Pa1 Sc1 Se4 (R3̄m, no. 166) was studied in ML-r2SCANh, where its static relative permittivity equals 27.3. O7 Rb2 Tl2 V2 (P1, no. 1) was studied in ML-r2SCAN, where its modulus of elasticity in shear equals 11.2 GPa. A (010)-oriented surface of Ca7 Mg2 S6 Sb2 (C2/c, no. 15) was studied in ML-r2SCAN+rVV10, where its IP equals 3.67 eV. Within ML-r2SCAN, a (011)-oriented surface of La1 Pd10 Pt2 (Fmmm, no. 69) is found to have an E_surf of 1.54 J m-2. Within ML-r2SCAN, a (011)-oriented surface of ruthenium aluminide (Pnma, no. 62) is found to have an energy of adsorption of H₂O (r²SCAN meta-GGA) of -0.61 eV. Ag2C2O5 (C2) was studied in ML-r2SCAN, where its predicted energy band gap equals 2.12 eV. amorphous Ta47Al46Si7 oxide was studied in an ML model of a learned potential, where its ρ_mass equals 5.19 g/cm³. Within ML-r2SCAN+rVV10, K3MgIn3Br8 (R-3m) is found to have a CBM effective mass of 0.60 m₀.